Output of a DFT surrogate (not calculations)

Calculations on orthorhombic Er2MgTe4 in C222_1 with ML-r²SCAN yield a hole eff. mass of 0.50 m_0.